A fitted model's guesses for real and hypothetical materials (not simulated directly).

[ML-r2SCAN+rVV10] Mg₂CaLaS₄ [P2/m]: rms Fermi velocity ⟨v_F²⟩^(1/2) = 6.0 ×10⁵ m/s
[ML-r2SCAN] Al₇Co₂Au₂ [Imm2]: rms Fermi velocity ⟨v_F²⟩^(1/2) = 6.3 ×10⁵ m/s